According to ML-r²SCAN, LiIrSb$_{2}$H$_{6}$ (P-3m1) has a hole mass (in the ab plane) of 0.73 m_e.
At the ML-r2SCAN+U+rVV10 level, (FH$_{4}$)$_{2}$Al$_{3}$O$_{8}$ (P4bm) shows a hole mass (in the ab plane) of 4.5 m_e.
At the ML-r2SCAN+U level, P2O3 (R-3c) shows a hole mass (in the ab plane) of 1.68 m_e.
According to ML-r²SCAN, NiCuO2 (R-3m) has a hole mass (in the ab plane) of 1.70 m_e.